Within ML-r2SCAN+rVV10, zinc silicon phosphide (P-4m2) is found to have a single-crystal elastic constant C11 of 191 GPa.

Nb16Fe8PtRhAu2 (Pm-3m) was studied in ML-r2SCAN, where its single-crystal elastic constant C11 equals 285 GPa.